# Surrogate-model predictions for real and hypothetical materials (not first-principles results)

When thorium dissolved at low concentration in fcc aluminum is calculated with ML-DFT (r2SCAN), the E_sol relative to the pure solute element is 0.21 eV.